RuW on amorphous HfSiO4 was studied in ML-DFT-r2SCAN (remark: a learned potential made the glass; this method failed a lab check), where its effective work function equals 4.38 eV.
Within ML-DFT-r2SCAN, Ca$_{2}$YNi (space group P4mm) is found to have a modulus of rigidity (G) of 16.9 GPa.
Cs2Bi3O(AsO4)3 (space group P-1) was studied in ML-DFT-r2SCAN, where its CBM effective mass equals 1.40 m₀.
the Sc$_{5}$In$_{3}$ (110) surface (space group C2/m) was studied in ML-DFT-r2SCAN, where its surface energy equals 1.22 J m⁻².
the HfNb$_{2}$SnC$_{2}$ (0001) surface (space group P6$_{3}$/mmc) was studied in ML-DFT-r2SCAN, where its work function equals 4.80 eV.
Within ML-DFT-HSE06, the Mg$_{7}$Zn$_{16}$BeS$_{24}$ (201) surface (space group Pm) (from the bulk band edges) is found to have an ionization potential of 6.90 eV.
Within ML-DFT-HSE06, the Bi$_{In}$ defect in Na$_{3}$Tm$_{2}$InSe$_{6}$ (space group C2/m) (remark: further charges may be stable; 4f levels left out) is found to have a charge-state transition level (0/−) referenced to the VBM of 2.06 eV.
Within ML-DFT-r2SCAN, Sr2TaO3N (space group Immm) is found to have a modulus of rigidity (G) of 84 GPa.